At the ML-r2SCAN level, triclinic La7CaInTl7O24 (P1) shows an energy of formation of -2.27 eV per atom. At the ML-PBEsol level, a (112)-oriented surface of orthorhombic UVC2 (Pnma) shows a work function of 3.90 eV. According to ML-HSE06, rhombohedral LiPdF6 (R-3) has a predicted band gap of 0.15 eV. At the ML-r2SCAN level, HfTi2O (C2/c) shows a bulk modulus of 163 GPa. At the ML-r2SCAN level, triclinic LiY2Mg14Cd4Sn12 (P1) shows a plasma frequency of 2.42 eV. At the ML-r²SCAN+rVV10 level, amorphous W35H65 at 1.820 g/cm³ (remark: a learned potential made the glass) shows a Young's modulus of 126 GPa. At the ML-r²SCAN+rVV10 level, a-Hf0.31Ba0.29Ta0.21Ti0.19Ox (remark: a learned potential made the glass) shows a Young's modulus of 79 GPa. At the ML-r2SCAN level, a (121)-oriented surface of tetragonal CaMn4O5 (I-4) shows a surface energy of 0.95 J/m².